Surrogate-model predictions (not simulated directly):

We ran ML-r²SCAN on Ca2Fe9Al (Cmmm) and found that its current spin polarization is 63 %. When a neutral ruthenium vacancy (VRu) in Co₃RuFe₄ (#123) (Ru-rich) is calculated with ML-r²SCAN, the formation energy before relaxation is 1.85 eV. We ran ML-r²SCAN on RhZnBa₂F₉ (#12) and found that its phonon free energy at 100 K is 42.3 meV/atom. When C₁₄H₆NiKN₂O₈ (#88) is calculated with ML-r²SCAN+rVV10 shifted to the HSE06 gap, the Abbe number is 19.1. We ran ML-r²SCAN on Y₄Sr₃O₉ (#146) and found that its single-crystal elastic constant C12 is 91 GPa. When VRb₂Se₅ (#5) is calculated with ML-r²SCAN+rVV10, the hole mass parallel to the c-axis is 2.62 mₑ. When Ti3CoAl2C (Fd-3m) is calculated with ML-r²SCAN, the max. atomic-sphere spin moment ms is 0.47 Bohr magnetons. When Zr₄Co₂Ir₂Ti₃ (#164) is calculated with ML-r²SCAN, the VLT (10 nm film) is 20.1 %. When Ni₉Ta₃Sc₃B₇ (#11) is calculated with ML-r²SCAN, the interband imaginary permittivity ε″ at 0.5 eV is 74. We ran ML-r²SCAN on Al₄MoZr (#216) and found that its spectral reflectance R(λ) at 633 nm is 52.3 %. When AlPdZnCo (#119) is calculated with ML-r²SCAN, the min. plasma freq. is 4.45 eV. We ran ML-r²SCAN on Sc4RhAu (P4/mmm) and found that its universal anisotropy index A^U is 0.48. We ran ML-r²SCAN on AlIr2Mg4 (I4/mmm) and found that its atomisation energy per atom including spin-orbit effects is 3.77 eV per atom. We ran ML-r²SCAN on SnGa₄Al₅Nb₂ (#47) and found that its interband imaginary permittivity ε″ at 5 eV is 11.5. We ran ML-r²SCAN on RhNiZr₂ (#38) and found that its absolute DOS spin polarization at EF is 4.2 %. When CoZnP₂O₇ (#5) is calculated with ML-r²SCAN+U, the formation energy with SOC is -2.23 eV per atom.